Ge/Al0.9375Ga0.0625As0.3125P0.6875 heterojunction, pseudomorphic on GaAs(001)
functional: ML-HSE06 + spin-orbit coupling
remark: this method failed a lab check
electron barrier from the first layer into the second: -0.29 eV

Co2 Fe3 La4 Mn3 (space group P4/mmm, No. 123)
functional: ML-r²SCAN
formation energy: 0.08 eV per atom

Ba2 In8 Pd1 (space group P4/mmm, No. 123), neutral barium vacancy defect, Ba-rich
functional: ML-r²SCAN
formation energy: 2.52 eV

VCIr6 (space group Pmm2)
functional: ML-r²SCAN
formation energy: -0.18 eV per atom

BiAsO4 (space group P21/c), Ga on Bi's site
functional: ML-HSE06
remark: further charges may be stable
transition level above valence band (+1/0): 0.81 eV

cubic BP (100) on top of pyrite-type RuTe2 (100)
functional: ML-r2SCAN+rVV10 with HSE06 band edges
valence offset (film less substrate): 0.40 eV

Cu3 Zr4 (space group I4/mmm, No. 139), (107) face
functional: ML-r²SCAN
work function: 3.87 eV

AsS2 (space group P21), Si on As's site
functional: an ML model of the study of a defect (r2SCAN+rVV10, against HSE06's band edges)
remark: further charges may be stable
defect's formation energy in mid-gap, under the growth that favours it: 1.73 eV